# Learned estimates of DFT results for possibly hypothetical materials (not calculations)

film of hexagonal Tc(0001) on cubic Pt(111), lattice match 2 by ML-r²SCAN+rVV10 → minimum distance across the interface d_min 2.7 angstrom